At the ML-r2SCAN+rVV10 level, monolayer GaSe on PtTe shows an unrelaxed work of adhesion of 0.28 J m⁻².

According to ML-r²SCAN, Ag2CoGe2Si3P6 (space group #8) has an estimated bandgap of 0.00 eV.

At the ML-r²SCAN level, Ca2NbV4CuSi (space group #12) shows an estimated bandgap of 0.00 eV.

According to ML-PBEsol, the ZrMo5C5 (010) surface (space group #12) has an electron work function of 4.01 eV.

According to ML-r²SCAN, a-La2O3-SiO2-TiO2 (molar ratio 38.9:45.8:15.3) (remark: a learned potential made the glass) has an estimated band gap (tail states included) of 3.82 eV.

At the ML-r²SCAN level, Mg as a dilute alloying solute in Pd (space group #217) shows a solution energy E_sol (elemental solute reference) of -2.21 eV.

At the ML-r²SCAN level, a neutral O vacancy in Al2MoO5 (space group C2/m) (O-rich) shows a formation enthalpy of 5.29 eV.

According to ML-r²SCAN, Ba15Sr5SnGe8Sb3 (space group #5) has a bulk elastic modulus of 27.1 GPa.

According to ML-r2SCAN+rVV10, neutral V_Se in Y8AuTe4Se3 (space group #198) (at the Se-rich extreme) has a formation enthalpy of 4.75 eV.

At the ML-r2SCAN+D3 level, amorphous As10Sb7Se83 (remark: a learned potential made the glass) shows a form. energy of 0.03 eV per atom.

At the ML-r²SCAN level, BaSc9Mn3SeO18 (space group #2) shows an effective hole mass of 11.7 m_e.

At the ML-r2SCAN with HSE06's shift level, amorphous Bi2O3-doped B2O3 (21 mol% Bi2O3) (remark: a learned potential made the glass; this method failed a lab check) shows an estimated Eg (Tauc) of 4.77 eV.